Estimated by a model fitted to DFT

estimated r2SCAN+rVV10 predicts that the SiC(100) [F-43m]/KN3(001) [I4/mcm] interface has a work of separation of 2.94 J/m².
estimated r2SCAN+rVV10 gives the SiGe(110) [F-43m]/TlInS2(0001) [P6_3/mmc] interface a work of separation of 0.69 J/m².
estimated r2SCAN+rVV10 predicts that Mg(0001) on ThO2(111) (remark: this method failed a lab check: a work of adhesion's change between two substrates) has a work of separation of 0.54 J/m².
estimated r2SCAN+rVV10 predicts that the YSi2(10-11) [P6/mmm]/TiSi2(111) [Fddd] interface has a work of separation of 1.7 J/m².
estimated r2SCAN+rVV10 predicts that Fm-3m Pd(100) on Im-3m Fe(111) has a work of separation of 3.94 J/m².
estimated r2SCAN+rVV10 predicts that Ir(111) on MoO2(100) (tugarinovite structure) (remark: this method has passed no lab check, and failed one on pairs that react) has a work of separation of 1.83 J/m².
estimated r2SCAN+rVV10 predicts that the As2Se3(010) [P2_1/c]/K3OI(110) [Pm-3m] interface has a work of separation of 0.3 J/m².
estimated r2SCAN+rVV10 gives the Ru(10-10) [P6_3/mmc]/RbAlF4(001) [P4/mbm] interface (remark: this method failed a lab check: work of separation) a work of separation of 0.29 J/m².
estimated r2SCAN+rVV10 gives the CdTe(110) [F-43m]/CaCN2(01-12) [R-3m] interface a work of separation of 0.32 J/m².
estimated r2SCAN+rVV10 predicts that the Pr2O2Te(101) [I4/mmm]/La2O2Se(0001) [P-3m1] interface has a work of separation of 0.8 J/m².
estimated r2SCAN+rVV10 predicts that the TbAs(100) [Fm-3m]/LaZn5(10-10) [P6/mmm] interface has a work of separation of 1.76 J/m².
estimated r2SCAN+rVV10 gives Fd-3m CoCr2O4(110) on F-43m GaAs(110) a work of separation of 1.35 J/m².